{"formula": "interface of InGaP (In fraction 0.25) with AlGaAs (Al fraction 0.5625) (substrate: GaAs(001))", "xc": "ML-HSE06 + spin-orbit coupling", "remark": "this method failed a lab check", "conduction band discontinuity ΔEc (positive if higher in Al0.5625Ga0.4375As) [eV]": 0.10}
{"formula": "CaTiO3", "sg": "R3c, No. 161", "xc": "ML-r²SCANh", "static k value": 47.2}
{"formula": "Ibam Ba2ZnSb2(110) on R3m Sb2TeSe2(0001), fit 2", "xc": "ML-r²SCAN+rVV10", "remark": "this method failed a lab check", "work of separation W_sep [J m-2]": 0.45}
{"formula": "film of crystalline W3TaC4 on hafnium oxide, interfacial oxygen 4.5 nm⁻²", "xc": "ML-r²SCAN", "remark": "a learned potential made the glass", "unrelaxed work of separation [J m-2]": 3.11}
{"formula": "CdThW3O12", "sg": "P63/m, No. 176", "case": "300 K", "xc": "ML-r²SCAN", "isotopically pure κph [W/m-K]": 1.38}
{"formula": "orthorhombic LiInS2(100)", "xc": "ML-r²SCAN", "VBM depth below vacuum [eV]": 6.32}
{"formula": "monolayer HfSe2 on ZrC(100)", "xc": "ML-r²SCAN+rVV10", "unrelaxed work of separation W_sep [J m-2]": 0.69}
{"formula": "CaFe2Si2(010)", "sg": "Pbcm, No. 57", "xc": "ML-r²SCAN", "workfunction [eV]": 3.46}
{"formula": "Ca4Nb2O9", "sg": "P21/c", "case": "U on Nb's site, in the growth that favours it most", "xc": "ML-r²SCAN with HSE06 band edges", "remark": "further charges may be stable", "E_form (EF at midgap) [eV]": -0.94}
{"formula": "ZrGa2/germanium (001) Schottky junction", "xc": "ML-r²SCAN with HSE06 band edges", "remark": "this method failed a lab check", "ΦBn [eV]": 0.40}
{"formula": "copper niobium sulfide (100) with a terbium (0001) overlayer", "xc": "ML-r²SCAN+rVV10", "remark": "this method failed a lab check", "work of separation W_sep [J m-2]": 2.31}
{"formula": "Mg2Sc3AlS8", "sg": "R-3m", "case": "(10-14) surface", "xc": "ML-RPBE", "DFT-RPBE adsorption energy E_ads of N [eV]": 1.54}
{"formula": "Nb5Mo4Fe(001)", "sg": "P4/mmm, No. 123", "xc": "ML-r²SCAN", "workfunction [eV]": 4.01}
{"formula": "copper (001) in contact with yttrium fluoride (001)", "xc": "ML-r²SCAN+rVV10 with HSE06 band edges", "ΦBn [eV]": 4.21}
{"formula": "CaB2C4(010)", "sg": "Ama2, No. 40", "xc": "ML-r²SCAN", "VBM depth below vacuum [eV]": 2.14}
{"formula": "FrHg2VBr8", "sg": "P-1", "xc": "ML-r²SCAN+rVV10", "E_form [eV/atom]": -0.98}
{"formula": "amorphous Al65Cu19Zn16 oxide", "xc": "ML-r²SCAN with HSE06's shift", "remark": "a learned potential made the glass; this method failed a lab check", "predicted Eg (Tauc) [eV]": 4.02}
{"formula": "In0.5625Ga0.4375As/In0.625Ga0.375As on InP(001)", "xc": "ML-HSE06 + spin-orbit coupling", "remark": "this method failed a lab check", "valence band discontinuity ΔEv (positive if higher in In0.5625Ga0.4375As) [eV]": -0.02}
{"formula": "interface of gallium antimonide with CdMgS (Cd fraction 0.8125) (substrate: InP(001))", "xc": "ML-HSE06 + spin-orbit coupling", "remark": "this method failed a lab check", "conduction band discontinuity ΔEc (positive if higher in Cd0.8125Mg0.1875S) [eV]": -0.61}
{"formula": "Cr2HgS2O2", "sg": "C2/m, No. 12", "xc": "ML-HSE06", "predicted band-gap energy [eV]": 1.85}
{"formula": "YHfN2F", "sg": "P-3m1, No. 164", "xc": "ML-r²SCAN+U and HSE06", "static k value": 25.5}
{"formula": "Ag(111) on NiSi2(111) (fluorite structure)", "xc": "ML-r²SCAN+rVV10", "remark": "this method failed a lab check", "work of separation W_sep [J m-2]": 2.01}
{"formula": "LaYO2(O2)", "sg": "Cm, No. 8", "xc": "ML-GW (G0W0@r²SCAN)", "predicted band-gap energy [eV]": 6.16}
{"formula": "ruthenium (0001) in contact with calcium stannate (001)", "xc": "ML-r²SCAN+rVV10 with HSE06 band edges", "ΦBn [eV]": 0.74}